crystal & space group & theory & remark & minimum lattice thermal conductivity [W/(m K)] \\
\hline
ScGe3C4 & P63/mmc & ML-r²SCAN & probably metallic, and in good metals electrons carry most of the heat & 1.80 \\